Values estimated by a neural network (not simulated directly):

Compound, Space group, System, Functional, Remark, Result
"InGaAs (93.75% In)/GaAs heterojunction, strained to GaAs (001)", -, -, ML-HSE06 + SOC, this method failed a lab check, conduction band offset ΔEc (positive if lower in In₀.₉₃₇₅Ga₀.₀₆₂₅As) 0.60 eV
rhombohedral thallium calcium oxide Tl₂CaO₂, "R3̄m, No. 166", -, ML-DFT-r2SCAN, -, r2SCAN electronic dielectric constant 6.72
Y₃Al in contact with a-ZrO₂, -, -, ML-DFT-r2SCAN, a learned potential made the glass, ideal work of separation with unrelaxed surfaces 4.41 J m-2
monoclinic cobalt platinum oxide Co₂Pt₃O₈, "C2/m, No. 12", -, ML-r2SCAN+U, without LO-TO splitting, top zone-centre optical mode 672 cm⁻¹
Mg2ZnTeSeS, Cm, F on Te's site, ML-DD-RSH-CAM, further charges may be stable, (0/1+) CTL above the VBM 2.66 eV
C11H12N4, P-1, -, ML-DFT-HSE06, -, estimated energy gap 3.81 eV
SmAlGe, I41md, -, "ML-r2SCAN, from the Fermi surface", -, mean intraband plasma frequency 1.58 eV
orthorhombic yttrium rubidium telluride Y₂RbTe, "Cmcm, No. 63", -, ML-DFT-PBEsol, -, bulk resistivity at room temperature 91 uOhm cm
orthorhombic sodium arsenide NaAs, "P2₁2₁2₁, No. 19", magnesium atom occupying a sodium lattice site, "an ML model of the study of a defect (r2SCAN, against HSE06's band edges)", further charges may be stable, E_f(defect) at EF = (EV + EC)/2 for the most favorable chemical potentials 0.75 eV
a-Si₂₃.₇Ti₉.₇O₆₆.₇, -, -, ML-r2SCAN+rVV10, a learned potential made the glass, mass density 2.52 g/cm³
Pd₃Sn(100)/NaInSe₂(101̄4) contact, -, -, ML-r2SCAN+rVV10 with HSE06 band edges, this method failed a lab check, barrier height ΦBn 0.14 eV
a-TaGeS (atomic ratio Ta:Ge:S = 28:48:24), -, -, ML-r2SCAN+rVV10, a learned potential made the glass, Young modulus 86 GPa